Predictions of a model fitted to DFT for possibly hypothetical materials (not first-principles results)

tetragonal HfRh15Ge4 (P4/mmm, #123) by ML-r2SCAN meta-GGA → electrical resistivity times electron mean free path (ρ·λ) for transport along the best axis 10.4 ×10⁻¹⁶ Ω m²
hexagonal Y3Au7Sb3 (P6_3/m, #176) by ML-r2SCAN meta-GGA → electrical resistivity times electron mean free path (ρ·λ) for transport along the best axis 22.3 ×10⁻¹⁶ Ω m²
Sc6Si2GaSe3 (C2/m) by ML-r2SCAN meta-GGA → electrical resistivity times electron mean free path (ρ·λ) for transport along the best axis 25.2 ×10⁻¹⁶ Ω m²
tetragonal LaTiRh (P4/nmm, #129) by ML-r2SCAN meta-GGA → electrical resistivity times electron mean free path (ρ·λ) for transport along the best axis 9.4 ×10⁻¹⁶ Ω m²